According to ML-r²SCAN, the Ca₂Rh₅P₄(111) surface (Fmmm) has a surface energy γ of 1.18 J/m².

At the ML-r2SCAN+rVV10 with HSE06 band edges level, a film of orthorhombic W₂C(101) on cubic BaZrO₃(110) (remark: this method failed a lab check) shows a Schottky barrier to the conduction band of 0.77 eV.

According to ML-HSE06, Cl_{O} in t-zirconium oxide (remark: further charges may be stable) has a transition level ε(+/0) measured from the VBM of 5.27 eV.

At the ML-r2SCAN+rVV10 level, the (103) surface of Cr3Fe2 (I4/mmm) shows a surface energy γ of 2.87 J/m².